Machine-learning estimates for possibly hypothetical materials (not calculations):

Within ML-r2SCAN with HSE06 band edges, interstitial Pd in PKU-5 (Al4B6O15) (in the growth that favours it most) (remark: further charges may be stable) is found to have a formation energy with the Fermi level at midgap of 3.8 eV.
An As<sub>Se</sub> center in WSe<sub>2</sub> [P6<sub>3</sub>/mmc, No. 194] (optimal growth conditions for forming the defect) was studied in ML-r2SCAN+rVV10 with HSE06 band edges (remark: further charges may be stable), where its formation energy with the Fermi level at midgap equals 0.3 eV.
O on N's site in LiSrN [P42/mmc] was studied in an ML model of the study of a defect (r2SCAN, against HSE06's band edges) (remark: further charges may be stable), where its defect formation energy at mid-gap under the most favorable growth conditions equals -0.2 eV.
Within ML-r2SCAN+rVV10 with HSE06 band edges, N on S's site in ZrS2 [P63mc] (in the growth that favours it most) (remark: further charges may be stable) is found to have a formation energy with the Fermi level at midgap of 1.2 eV.
Within ML-r2SCAN with HSE06 band edges, a Ca<sub>Pd</sub> center in CaPdF<sub>6</sub> [R-3, No. 148] (optimal growth conditions for forming the defect) (remark: further charges may be stable) is found to have a formation energy with the Fermi level at midgap of 4.0 eV.
Within ML-r2SCAN with HSE06 band edges, an Y<sub>O</sub> center in RbIn(SO<sub>4</sub>)<sub>2</sub> [C2/m, No. 12] (optimal growth conditions for forming the defect) (remark: further charges may be stable) is found to have a formation energy with the Fermi level at midgap of 4.6 eV.
Within ML-r2SCAN with HSE06 band edges, C on Sb's site in Zr2Pt2GaSb [I-42d] (in the growth that favours it most) (remark: further charges may be stable) is found to have a formation energy with the Fermi level at midgap of 5.2 eV.
A H<sub>i</sub> center in GeN<sub>2</sub> [P2<sub>1</sub>/c, No. 14] was studied in an ML model of the study of a defect (r2SCAN, against HSE06's band edges) (remark: further charges may be stable), where its defect formation energy at mid-gap under the most favorable growth conditions equals 2.0 eV.